formula & symmetry & theory & predicted band gap [eV] \\
\hline
Ba$_2$CaO$_6$Te & Fm-3m, #225 & ML-GW (G₀W₀@r²SCAN) & 6.15 \\
Cu$_2$Mo$_3$O$_{19}$Se$_3$Zn$_2$ & C2, #5 & ML-hybrid DFT (HSE06) & 2.60 \\
CdSe & P3$_2$21, #154 & ML-HSE06+D3 & 1.34 \\
Bi$_{24}$N$_7$O$_{56}$Ta & Fmm2, #42 & ML-hybrid DFT (HSE06) & 2.79 \\